# Predictions of a model fitted to DFT for materials that may not exist

ML-r2SCAN+rVV10 with HSE06 band edges predicts that MgB2(10-10) (P6/mmm)/Ca2V2O7(001) (P-1) (remark: this method failed a lab check) has an electron barrier of 0.56 eV.

ML-DFT (r2SCAN) gives LaCoGaGe2 (P4/nmm, no. 129) a plasma frequency of 3.46 eV.

an ML model of a dielectric-dependent hybrid + SOC predicts that LaScO3/BaSnO3 grown on KTaO3(001) (remark: this method failed a lab check) has a hole barrier from the first layer into the second of 0.66 eV.

ML-r2SCAN+rVV10 predicts that a bilayer of FeBr2 (remark: this method failed a lab check) has a work of separation of 0.214 J/m².

ML-hybrid DFT (HSE06) gives Cs2AgTaSe4 (Fddd, no. 70) an electronic permittivity of 4.09.

ML-r2SCAN+rVV10 predicts that Cd2RuCl6 (Pnnm) has a hole mass of 6.8 m_e.

ML-DFT (r2SCAN) predicts that ZnCu3Pb8O8F8 (I4/mmm, no. 139) has a shear modulus of 29.3 GPa.

ML-r2SCAN+D3 predicts that amorphous S-Ga-Sb (40 at.% Ga and 8 at.% Sb, balance S) (remark: a learned potential made the glass) has an estimated gap without tail states of 2.05 eV.

ML-r2SCAN+D3 gives amorphous Se-As-Ge (16 at.% As and 4 at.% Ge, balance Se) (remark: a learned potential made the glass) a formation energy of 0.02 eV/atom.

ML-r2SCAN+rVV10, quasi-harmonic to first order gives Sc4CuNiP4 (R-3m) a mean linear thermal expansion at 300 K by r2SCAN of 11.0 10⁻⁶/K.

ML-r2SCAN+rVV10 gives the (110) face of Tl2CS3 (Cmcm, no. 63) an ionization energy of 4.90 eV.

ML-DFT (r2SCAN) predicts that amorphous Mg47Ti32Se21 oxide (remark: a learned potential made the glass) has a static dielectric constant of 15.0.

ML-r2SCAN+rVV10 gives YCo5(0001) (P6/mmm) deposited on La2O2Se(01-11) (P-3m1) (remark: this method failed a lab check) a work of separation of 1.53 J/m².

ML-DFT (r2SCAN) predicts that an ErS/AlP(110) Schottky junction has an interface energy of 0.48 J/m².

ML-r2SCAN+rVV10 predicts that the (101) face of BaSr3Si4S12 (Pmn21, no. 31) (from the bulk band edges) has an ionization energy of 5.99 eV.

ML-r2SCAN+rVV10 predicts that BaSrGa8S14 (Pmma, no. 51) has a mean electron mass of 0.40 m_e.

ML-r2SCAN+rVV10 gives ZnBe7Te8 (P213) a shear modulus of 38.7 GPa.

ML-r2SCAN+rVV10 gives amorphous tantalum germanium oxide (Ta0.56Ge0.44O2.28) (remark: a learned potential made the glass) a formation energy of -2.49 eV/atom.

ML-DFT (r2SCAN) predicts that the (110) surface of HfIrAlGe (I-4m2) has a surface energy of 1.27 J/m2.

ML-r2SCAN+rVV10 predicts that C16H20NpNO2 (P-1, no. 2) has a mean electron mass of 20.5 m_e.

ML-DFT (r2SCAN) gives Ni3B on CdS(0001) an interface energy of 1.22 J/m².

ML-HSE06 + SOC gives In0.5625Al0.4375As0.25P0.75/AlAs1−xPx (x = 0.375) grown on GaAs0.625Sb0.375(001) (remark: this method failed a lab check) a hole barrier from the first layer into the second of 0.00 eV.

ML-DFT (r2SCAN) gives an ErZn12/AlGaN2(000-1) Schottky junction an interface energy of 1.39 J/m².

ML-DD-r2SCANH with spin-orbit coupling predicts that LiSrCaZnPN4 (P21, no. 4) has an estimated band gap of 4.19 eV.